Task: estimate the ML-r2SCAN+rVV10 with HSE06 band edges result for the rock-salt KF(100)/orthorhombic Ag3PSe4(010) interface.
Answer: valence offset (film less substrate) -2.75 eV

Q: What does ML-r2SCAN+rVV10 with HSE06 band edges give for the rhombohedral MgAl2Se4(0001)/cubic Rb3AuO(110) interface?
A: The valence offset (film less substrate) is -1.48 eV.

Q: What does ML-r2SCAN+rVV10 with HSE06 band edges give for the cubic SrTiO3(110)/tetragonal AlInAs2(112) [zincblende (110)] interface?
A: The valence offset (film less substrate) is -3.25 eV.

Q: What does ML-r2SCAN+rVV10 with HSE06 band edges give for the hexagonal MgTe(11-20)/rock-salt MgO(100) interface?
A: The valence offset (film less substrate) is 1.68 eV.

Task: estimate the ML-r2SCAN+rVV10 with HSE06 band edges result for the tetragonal CdZnTe2(001) [zincblende (100)]/rhombohedral BaNiF6(10-10) interface.
Answer: valence offset (film less substrate) 3.58 eV

Task: estimate the ML-r2SCAN+rVV10 with HSE06 band edges result for the orthorhombic Sb2Se3(100)/tetragonal NiF2(100) interface.
Answer: valence offset (film less substrate) 2.73 eV

Task: estimate the ML-r2SCAN+rVV10 with HSE06 band edges result for I-42d CuInS2(101) on P42/nmc HfO2(001).
Answer: valence offset (film less substrate) 3.44 eV

Task: estimate the ML-r2SCAN+rVV10 with HSE06 band edges result for the monoclinic LuNbO4(110)/orthorhombic Si2CN4(100) interface, fit 2.
Answer: valence offset (film less substrate) -1.07 eV

Q: What does ML-r2SCAN+rVV10 with HSE06 band edges give for the chalcopyrite CuAlTe2(001)/trigonal SiO2(10-11) interface, fit 3?
A: The valence offset (film less substrate) is 4.29 eV.

Task: estimate the ML-r2SCAN+rVV10 with HSE06 band edges result for the orthorhombic PtF4(100)/cubic CdSe(110) interface.
Answer: valence offset (film less substrate) -1.55 eV

Q: What does ML-r2SCAN+rVV10 with HSE06 band edges give for the trigonal Ge2As2Te5(0001)/orthorhombic Sr3GeO(010) interface?
A: The valence offset (film less substrate) is -0.46 eV.

Task: estimate the ML-r2SCAN+rVV10 with HSE06 band edges result for the hexagonal AgCoO2(10-10)/orthorhombic Si2CN4(100) interface.
Answer: valence offset (film less substrate) 0.28 eV

Task: estimate the ML-r2SCAN+rVV10 with HSE06 band edges result for the Ruddlesden-Popper Ca3Ti2O7(110)/tetragonal K2MgH4(001) interface.
Answer: valence offset (film less substrate) -1.52 eV

Q: What does ML-r2SCAN+rVV10 with HSE06 band edges give for the cubic HfPdSn(110)/tetragonal MgF2(110) interface?
A: The valence offset (film less substrate) is 6.72 eV.

Task: estimate the ML-r2SCAN+rVV10 with HSE06 band edges result for the orthorhombic CaZrO3(001)/eulytite-type Bi4Ge3O12(100) interface.
Answer: valence offset (film less substrate) -0.38 eV

Task: estimate the ML-r2SCAN+rVV10 with HSE06 band edges result for the rhombohedral KNdTe2(10-14)/cubic Li2S(110) interface, fit 3 (remark: 4f levels left out).
Answer: valence offset (film less substrate) 1.50 eV